Calculated results with some random noise added

Calculations on a nearest-neighbor pair of In in place of one Si atom and a B atom occupying a Si site in Si-I with approximate HSE06 yield a binding energy of the pair in charge state -2 of -0.16 eV.
With approximate HSE06, we obtain for the V_C-V_Si pair in 4H-SiC (P63mc) a ε(+1/0) above the valence band maximum of 0.99 eV.
Calculations on interstitial Co in the +1 charge state in HfSiO4 (I41/amd) (zircon-type, unpaired electrons: 2) with approximate r2SCAN (remark: By the program's test, r2SCAN's top is a crossing of two electronic states, and not a smooth saddle) yield an activation energy for migration (along [0 0 1]) of 0.83 eV.
Calculations on substitutional nitrogen on the oxygen sublattice in alpha-Al2O3 (R-3c) with approximate HSE06 yield a ε(+1/0) − E_V of 1.45 eV.
Calculations on a H_i interstitial beside substitutional yttrium on the hafnium sublattice in HfZrO4 (Pc) (an ordered alloy) with approximate HSE06 yield a E_C − ε(0/-2) of 1.76 eV.
Calculations on the first-neighbour pair formed by a single C atom replacing O and a vacancy on the O sublattice in quartz (SiO2) (P3221) with approximate HSE06 (remark: C_O–v_O(0) has rearranged away from the named sites) yield a Fermi-level-dependent binding energy at mid-gap of 1.13 eV.
With approximate HSE06, we obtain for the nearest-neighbour configuration of Lu occupying one Hf site and substitutional W on the Hf site in monoclinic HfO2 (remark: some electrons of W_Hf(-3) may be the host's own) a complex binding energy with E_F at the conduction band's bottom of -0.9 eV.
Calculations on B migration by the interstitial mechanism in InGaAs2 (P-4m2) (ordered zinc-blende, charge +1) with approximate r2SCAN yield a migration barrier (within the (0 0 1) plane) of 1.39 eV.
With approximate HSE06, we obtain for an empty Se lattice site directly beside a vacancy left by a missing Se atom in bulk 2H-WSe2 an equilibrium binding energy at mid-gap of 0.71 eV.
Calculations on B interstitial in charge state -1 in ZnTe (zinc-blende) with approximate HSE06 yield a migration enthalpy (in all three dimensions) of 0.82 eV.
Calculations on Ge on the Si site beside a C_Si substitution in β-Si3N4 with approximate HSE06 yield a thermodynamic charge transition level (-1/-2) from the valence band of 4.14 eV.
Calculations on Nb replacing a Sn atom paired with the Sn vacancy in rutile SnO2 with approximate HSE06 (remark: the host may rearrange around Nb_Sn–v_Sn(0); Nb_Sn–v_Sn can rearrange into a lower defect) yield a 0/-2 level relative to the VBM of 1.69 eV.
Calculations on a complex of substitutional Be on the Ga sublattice and a Se_As substitution in zinc-blende GaAs with approximate HSE06 yield a binding energy, neutral complex from neutral partners of 1.78 eV.
With approximate r2SCAN, we obtain for vacancy-mediated Zn_Ti (V_Ti partner) in TiN (Fm-3m) (rock-salt) a migration barrier (in all three dimensions) of 3.57 eV.
With approximate HSE06, we obtain for substitutional Ga on the Ge sublattice paired with N at a Ge site in germanium a binding energy at E_F = the conduction band's bottom of 0.14 eV.
With approximate HSE06, we obtain for interstitially diffusing H with charge -1 in C (diamond-cubic) a migration barrier (in all three dimensions) of 2.7 eV.
Calculations on Mg on the Ga sublattice in the first coordination shell of N substituting for O in monoclinic Ga2O3 with approximate HSE06 yield a binding energy of the complex formed via Mg_Ga(-1) + N_O(-1) → Mg_Ga–N_O(-2) of -0.95 eV.
With approximate HSE06, we obtain for nitrogen in place of one oxygen atom paired with a H_i interstitial in rutile GeO2 (remark: N_O–H_i(+6) can rearrange into a lower defect; N_O–H_i(+6) may not be converged; the host may rearrange around N_O–H_i(+6); N_O(+5) can rearrange into a lower defect; N_O(+5) may not be converged; the host may rearrange around N_O(+5)) a binding energy (positive if they attract) (Fermi level at the valence band's top) of -1.14 eV.
Calculations on a complex of Si substituting for Y and Zr at an Y site in bixbyite Y2O3 with approximate HSE06 yield a reaction energy gain for Si_Y(-1) + Zr_Y(0) → Si_Y–Zr_Y(-1) of 0.37 eV.
With approximate HSE06, we obtain for interstitial H next to interstitial H in zinc-blende CdTe a binding energy (positive if they attract) (Fermi level at mid-gap) of 1.67 eV.
Calculations on a vacancy on the Al sublattice and Sr on the La sublattice side by side in rhombohedral LaAlO3 (R-3c) with approximate HSE06 yield a defect-pair binding energy for Sr_La(-1) + v_Al(-3) → Sr_La–v_Al(-4) of -0.47 eV.
With approximate HSE06, we obtain for one Ga atom in place of a host Zr atom adjacent to one F atom in place of a host O atom in monoclinic ZrO2 (P21/c) a ε(0/-2) above the valence band maximum of 4.96 eV.
With approximate HSE06, we obtain for the Fe_Ga-Mg_Ga complex in wurtzite GaN (P63mc) a binding energy at E_F = the valence band's top of 0.28 eV.
Calculations on mobile interstitial Si carrying total charge +2 in cubic BN with approximate HSE06 yield a kinetic barrier to long-range diffusion (in all three dimensions) of 4.57 eV.
With approximate HSE06, we obtain for the first-neighbour pair formed by Cl substituting for O and the N-on-O substitution in wurtzite ZnO a fixed-charge binding energy for Cl_O(+1) + N_O(-1) → Cl_O–N_O(0) of 0.41 eV.
With approximate HSE06, we obtain for a C atom occupying a N site next to the N vacancy in orthorhombic Si2N2O (remark: C_N–v_N(+1) can rearrange into a lower defect; C_N–v_N can rearrange into a lower defect) a +2/+1 level, VBM-referenced of 0.53 eV.
Calculations on the interstitial W atom carrying total charge 0 in zinc-blende BAs with approximate r2SCAN (remark: In r2SCAN the search met a form with two or more host atoms on other elements' sites, 2.8 eV under the path's top) yield a rate-limiting migration barrier (in all three dimensions) of 3.57 eV.
With approximate HSE06, we obtain for a nearest-neighbor pair of a hydrogen atom at an interstitial site and a vacant oxygen site in wurtzite BeO (remark: the atom fills the vacancy) a binding energy of the pair in charge state +1 of 3.65 eV.